- CaZnSi (P6₃/mmc, no. 194), vacancy on the zinc sublattice, in the growth regime where the defect forms most readily: ML-r2SCAN with HSE06 band edges (remark: further charges may be stable) formation energy E_f of the defect with charge -1 for a Fermi level at the top of the valence band 1.01 eV
- BaMnTaN₃ (Fddd, no. 70): ML-r2SCAN meta-GGA average energy of the polar longitudinal-optic modes 44.1 meV